According to ML-r2SCAN, tetragonal Ba₂ZnV₃Al₄ in P4̄m2, #115 has a lowest bare plasma energy over all polarisations of 1.09 eV. At the ML-r2SCAN level, monoclinic ScZrAu₆ in C2/m, #12 shows a lowest bare plasma energy over all polarisations of 4.05 eV. According to ML-r2SCAN, Sr3Pd2P3 in Cmcm has a lowest bare plasma energy over all polarisations of 0.80 eV. According to ML-r2SCAN, orthorhombic Pt₄Cd₃ in Pnma, #62 has a lowest bare plasma energy over all polarisations of 3.30 eV.